Estimated by a model fitted to DFT

We ran ML-HSE06 on a single Li interstitial next to Ta at a site normally held by Zr in monoclinic ZrO2 (P21/c) (remark: shallow levels aren't counted) and found that its transition level below conduction band (0/-1) is 0.09 eV.